Task: estimate the ML-r2SCAN+rVV10 with HSE06 band edges result for cubic strontium chloride (111)/hexagonal zinc oxide (0001)B, coincidence cell 2.
Answer: Ev(SrCl2) - Ev(ZnO) -0.87 eV

Q: What does ML-HSE06 give for a missing Sn atom (VSn) in Cu2CdSnSe2S2 (Fmm2, orthorhombic) (remark: further charges may be stable)?
A: The (0/-1) level relative to the valence band maximum is 0.75 eV.